{"compound": "TbFe8AgSb8", "space_group": "Imm2", "method": "ML-r2SCAN", "elastic shear modulus [GPa]": 38}
{"compound": "CsTi2TaS6", "space_group": "P-62m", "method": "ML-r2SCAN", "elastic shear modulus [GPa]": 18}